Surrogate-model predictions

1. SrBiO₃(010)/SrS₂(112) stack: ML-predicted r2SCAN+rVV10 work of separation per unit area 1.35 J m-2
2. Pnma Ni2Ge(101) on Pm-3m RuAl(100): ML-predicted r2SCAN+rVV10 work of separation per unit area 4.53 J m-2
3. Ni₂B(101)/tetragonal BaTiO₃(100) stack: ML-predicted r2SCAN+rVV10 (remark: this method failed a lab check: work of separation) work of separation per unit area 1.84 J m-2
4. YbSi₂(11-20)/Sr₂NI(10-14) stack: ML-predicted r2SCAN+rVV10 (remark: this method failed a lab check: work of separation) work of separation per unit area 0.79 J m-2
5. Rh(100)/LiTaO₃(11-20) stack: ML-predicted r2SCAN+rVV10 (remark: this method failed a lab check: work of separation) work of separation per unit area 1.66 J m-2
6. Pd₇Se₄(010)/hexagonal CdS(10-10) stack: ML-predicted r2SCAN+rVV10 (remark: this method failed a lab check: work of separation) work of separation per unit area 1.06 J m-2
7. BaSnO₃(100)/Cu₂ZnGeTe₄(001) stack: ML-predicted r2SCAN+rVV10 work of separation per unit area 1.61 J m-2
8. Cu₃Au(111)/corundum-structured In₂O₃(11−20): ML-predicted r2SCAN+rVV10 (remark: this method failed a lab check: a work of adhesion's change between two substrates) interface separation energy 1.29 J m-2
9. Ta₂C(0001)/Ge₄As₂Te₇(0001) stack: ML-predicted r2SCAN+rVV10 (remark: this method failed a lab check: work of separation) work of separation per unit area 2.19 J m-2
10. I4/mcm Hf2Si(001) on P-6m2 MoC(10-10): ML-predicted r2SCAN+rVV10 work of separation per unit area 5.54 J m-2
11. AlF₃(10-11)/ScPO₄(110) stack: ML-predicted r2SCAN+rVV10 work of separation per unit area 1.38 J m-2
12. Sr(001)/TiB(101): ML-predicted r2SCAN+rVV10 (remark: this method has passed no lab check, and failed one on pairs that react) interface separation energy 1.87 J m-2
13. TmTl(111)/rhombohedral MoS₂(0001) stack: ML-predicted r2SCAN+rVV10 (remark: this method failed a lab check: work of separation) work of separation per unit area 1.53 J m-2
14. TaNi₂(112)/CaS(100) stack: ML-predicted r2SCAN+rVV10 (remark: this method failed a lab check: work of separation) work of separation per unit area 1.28 J m-2
15. Pd₃S(110)/La₃TaO₇(001) stack: ML-predicted r2SCAN+rVV10 (remark: this method failed a lab check: work of separation) work of separation per unit area 1.08 J m-2
16. monoclinic MoO₂(10-1)/MoP₂(010) stack: ML-predicted r2SCAN+rVV10 work of separation per unit area 1.66 J m-2
17. PdGa(100)/Ni₂B(110) stack: ML-predicted r2SCAN+rVV10 work of separation per unit area 3.45 J m-2
18. SrHg(110)/Ni₃N(0001) stack: ML-predicted r2SCAN+rVV10 work of separation per unit area 2.63 J m-2
19. CoAl(110)/W₂C(101): ML-predicted r2SCAN+rVV10 (remark: this method has passed no lab check, and failed one on pairs that react) interface separation energy 3.74 J m-2
20. ZrS₂(0001)/Cu₂CdGeTe₄(001) stack: ML-predicted r2SCAN+rVV10 work of separation per unit area 0.37 J m-2
21. La(111)/S-ended Ti₂SC(0001): ML-predicted r2SCAN+rVV10 (remark: this method has passed no lab check, and failed one on pairs that react) interface separation energy 2.85 J m-2
22. I4/mmm In(001) on I41/amd YVO4(110): ML-predicted r2SCAN+rVV10 (remark: this method failed a lab check: work of separation) work of separation per unit area 0.49 J m-2
23. BiPO₄(10-10)/ZrGeO₄(112) stack: ML-predicted r2SCAN+rVV10 work of separation per unit area 1.36 J m-2
24. CuAu(101) on Si-ended CoSi(111) (FeSi structure): ML-predicted r2SCAN+rVV10 (remark: this method has passed no lab check, and failed one on pairs that react) interface separation energy 2.9 J m-2